# Surrogate-model predictions for known or invented materials (not calculations)

ML-DFT (r2SCAN) run on SrZn2Sn2 (P4/nmm, tetragonal) finished: interband ε2 at 1.5 eV = 14
ML-DFT (r2SCAN) run on Hg3VO4 (C2/c, monoclinic) finished: refractive index n = 2.5
ML-DFT (r2SCAN) run on Li6Y9Sn9IrPt2 (P4/mmm, tetragonal) finished: ΘD = 298 K
ML-DFT (r2SCAN) run on lithium gadolinium borate (P21/c, monoclinic), neutral O monovacancy finished: change in net spin moment caused by a single vacancy = 0.00 Bohr magnetons
ML-r2SCAN+rVV10 shifted to the HSE06 gap run on NH4K5Mg4Sn5Se17 (I-4m2) finished: long-wavelength birefringence = 0.05
ML-r2SCAN+rVV10 shifted to the HSE06 gap run on BiAl2Te4 (P4/nnc) finished: RI at 589 nm (polarization ⊥ c) = 3.9
ML-r2SCAN+rVV10 run on Rb2Li2SeS (Amm2, orthorhombic) finished: me* (DOS) = 0.3 m_e
ML-r2SCAN+rVV10 run on GaY6Pt6 (C2/m, monoclinic) (remark: probably metallic, and in good metals electrons carry most of the heat) finished: minimum lattice contribution to the thermal conductivity = 0.52 W m⁻¹ K⁻¹
ML-DFT (r2SCAN) run on BaY2MgO5 (Immm, orthorhombic) finished: zero-point energy (ZPE) = 56 meV/atom
ML-r2SCAN+U run on Ba4CoNbO8 (Cmmm) finished: spacing between the uppermost valence band and the next one of like spin = 0.04 eV
ML-DFT (r2SCAN) run on Ba2CeThO6 (Cc), (13-1) surface finished: estimated energy gap at the surface = 2.0 eV
ML-DFT (r2SCAN) run on Y5BiGa2 (I4/mcm, tetragonal) finished: root-mean-square Fermi velocity = 2.2 ×10⁵ m/s
ML-DFT (r2SCAN) run on Tl2BrSiSe3S (Cm, monoclinic), 300 K finished: median phonon group velocity (heat-carrying modes) = 1.13 km s⁻¹
ML-DFT (r2SCAN) run on Ba5Ca3V3Au3 (I-4m2, tetragonal) finished: spin polarization at EF = 6 %
ML-DFT (r2SCAN) run on PoMg4Ru (Fm-3m, cubic) (remark: probably metallic, and in good metals electrons carry most of the heat) finished: minimum lattice contribution to the thermal conductivity = 0.57 W m⁻¹ K⁻¹
ML-DFT (r2SCAN) run on Y2Nb4AgB4 (C2/m, monoclinic) finished: interband ε2 at 3 eV = 15
ML-DFT (r2SCAN) run on Ag2AuZn7 (Cm, monoclinic) finished: interband ε2 at 1.5 eV = 23
ML-r2SCAN+rVV10 run on AgAlSeS (Pna21) finished: energy difference between the first and second conduction bands = 0.9 eV
ML-r2SCAN with HSE06 band edges run on AlN(0001)–AuSn interface (remark: this method failed a lab check) finished: ΦBp = 3.3 eV
ML-r2SCAN+rVV10 shifted to the HSE06 gap run on Ca4N2BrF (Pm, monoclinic) finished: ideal solar cell efficiency for a 0.5 μm thick absorber with direct absorption only = 3 %
ML-r2SCAN+rVV10 and r2SCAN run on Mg3CdIn8Te4Se12 (Aea2, orthorhombic) finished: largest longitudinal piezoelectric modulus d = 7 pC/N
ML-DFT (r2SCAN) run on Pb26BeS27 (Imm2, orthorhombic) finished: energy spacing of the two uppermost valence bands = 0.08 eV
ML-DFT (r2SCAN) run on CuNi12IrPt9Au (P4/nmm, tetragonal) finished: density = 16 g/cm^3
ML-r2SCAN shifted to the HSE06 gap run on KCsNbOF5 (Pna21) finished: estimated optical absorption onset relative to Eg = 0.04 eV